Machine-learning estimates, not calculations

formula & method & W$_{sep}$ [J m-2] \\
\hline
cubic SrF$_2$(111)/monoclinic Ga$_2$O$_3$(100) & surrogate r2SCAN+rVV10 & 0.53 \\